Task: estimate the ML-r²SCAN with HSE06 band edges result for a tantalum/gallium nitride (000-1) Schottky junction (remark: this method failed a lab check).
Answer: ΦBn 0.70 eV

Task: estimate the ML-GGA-PBEsol result for tetragonal CsCo2P2 (I4/mmm).
Answer: compression modulus 65 GPa

Task: estimate the ML-r²SCAN+rVV10 with HSE06 band edges result for Tm replacing Rb (Tm_Rb) in cubic Rb3OI (Pm-3m) (defect formation energy minimized over growth conditions) (remark: further charges may be stable).
Answer: defect formation energy with EF halfway between the VBM and CBM 4.14 eV

Q: What does ML-r²SCAN with HSE06 band edges give for a Rb monovacancy (V_Rb) in orthorhombic Rb2Na14Pb3O14 (Immm) (defect formation energy minimized over growth conditions) (remark: further charges may be stable)?
A: The defect formation energy with EF halfway between the VBM and CBM is 1.11 eV.

Task: estimate the ML-r²SCAN result for tetragonal AcYIn2H12 (P4_32_12).
Answer: high-frequency dielectric constant ε∞ (r2SCAN) 5.33

Task: estimate the ML-r²SCAN+rVV10 result for a neutral Sb monovacancy (V_Sb) in tetragonal MgSnSb2 (I-42d) (antimony chemical potential at its upper limit).
Answer: defect formation enthalpy ΔHf 1.86 eV

Q: What does ML-r²SCAN with HSE06 band edges give for Ta replacing Ti (Ta_Ti) in orthorhombic BaTiO3 (C222_1) (defect formation energy minimized over growth conditions) (remark: further charges may be stable)?
A: The defect formation energy with EF halfway between the VBM and CBM is -1.45 eV.

Task: estimate the ML-r²SCAN+U result for orthorhombic Fe2Sc2OF10 (Fmmm).
Answer: effective mass of electrons 22.1 m_e

Task: estimate the ML-r²SCAN result for ScCoRuIn (I-42m).
Answer: electrical resistivity at 300 K 24.9 μΩ-cm

Q: What does ML-r²SCAN give for B in Ti at 600 K?
A: The grain boundary segregation free energy is -0.38 eV.

Q: What does ML-r²SCAN give for orthorhombic Y2Si4O11 (C222)?
A: The shear modulus is 57 GPa.

Q: What does ML-r²SCAN+rVV10 give for C10H10Br2Cl4N2O2U (C2/m)?
A: The ΔHf is -0.56 eV atom⁻¹.

Q: What does ML-r²SCAN give for tetragonal Ge4AgHg3 (P4/mmm)?
A: The predicted electronic band gap is 0.00 eV.

Task: estimate the ML-r²SCAN+U on a learned potential's paths result for O vacancy diffusion in cubic CeP2O7 (Pa-3) (ion charge: -2, path: the easiest).
Answer: migration barrier 0.70 eV

Task: estimate the ML-r²SCAN with HSE06 band edges result for a Cd-on-Se antisite defect (Cd_Se) in tetragonal MgCd3Se4 (I-42m) (defect formation energy minimized over growth conditions) (remark: further charges may be stable).
Answer: defect formation energy with EF halfway between the VBM and CBM 1.61 eV

Q: What does ML-r²SCAN give for glassy YSiON (20.9 at.% Y, 19.2 at.% Si, 40.1 at.% O and 19.8 at.% N) (remark: a learned potential made the glass)?
A: The energy of formation (E_form) is -2.74 eV atom⁻¹.

Task: estimate the ML-r²SCAN+rVV10 with HSE06 band edges result for P-43m Cu3TaS4(100) on P4/nmm WO3(001).
Answer: barrier height for holes going from the film to the substrate 1.58 eV

Q: What does ML-r²SCAN give for the (001) surface of HfNbBi2 (P21/m)?
A: The specific surface energy is 0.15 J/m^2.

Q: What does ML-r²SCAN give for the (113) tetragonal Mg5ZrAg4In2 surface (P4/mmm)?
A: The r2SCAN-calculated fluorine adsorption energy ΔE_F is -2.33 eV.

Q: What does ML-r²SCAN+rVV10 give for tungsten disilicide (110)/bismuth telluride monolayer?
A: The unrelaxed work of separation W_sep is 1.29 J/m^2.

Q: What does ML-r²SCAN give for TaB2 (R-3m) (remark: without LO-TO splitting)?
A: The highest optical phonon frequency at Γ is 831 1/cm.

Q: What does ML-HSE06+SOC give for the aluminum antimonide/Al0.8125Ga0.1875As0.4375Sb0.5625 interface grown on InP0.5Sb0.5(110) (remark: this method failed a lab check)?
A: The barrier height for electrons going from the first layer to the second layer is -0.43 eV.

Task: estimate the ML-r²SCAN result for the (112) surface of Sr2Co4CuSb3 (P-4m2).
Answer: specific surface energy 0.84 J/m^2

Task: estimate the ML-HSE result for monoclinic K2Rb4Lu4O9 (C2/m) (remark: without LO-TO splitting).
Answer: highest optical phonon frequency at Γ 574 1/cm

Q: What does ML-r²SCAN give for YTiRh2 (P4/mmm)?
A: The unscreened plasma frequency is 4.32 eV.

Task: estimate the ML-r²SCAN result for rhombohedral Hf2TlFe21B6Mo3 (R-3m).
Answer: unscreened plasma frequency 2.33 eV

Task: estimate the ML-r²SCAN result for the (0001) trigonal Si3CoPd2 surface (P-3m1).
Answer: specific surface energy 1.01 J/m^2

Q: What does an ML model of a learned potential give for glassy SiAlON (19.8 at.% Si, 19.8 at.% Al, 42.2 at.% O and 18.1 at.% N)?
A: The density (d) is 2.77 g/cm3.

Task: estimate the ML-r²SCAN+rVV10 result for R-3c RhF3(01-12) on I41/amd CaCrO4(110) (remark: this method failed a lab check).
Answer: work per unit area to separate the interface into two free surfaces 1.43 J/m^2

Task: estimate the ML-r²SCAN with HSE06's shift result for amorphous Cu50Zr30Si20 oxide (remark: a learned potential made the glass; this method failed a lab check).
Answer: predicted Tauc bandgap Eg 4.21 eV

Q: What does ML-HSE06, on the structure from r²SCAN+U give for Mg6MnO8 (Fm-3m)?
A: The ε_inf is 3.33.

Task: estimate the ML-HSE06+SOC result for the ZnS0.25Se0.5625Te0.1875/CdSe0.5S0.5 interface grown on InP(001) (remark: this method failed a lab check).
Answer: barrier height for electrons going from the first layer to the second layer -0.72 eV